- thiospinel CuZr₂S₄: ML-r²SCAN+rVV10 bulk modulus 98 GPa
- Fd-3m LaPt2(111) on P42/mnm ZnF2(100): ML-r²SCAN+rVV10 with HSE06 band edges (remark: this method failed a lab check) electron barrier 0.7 eV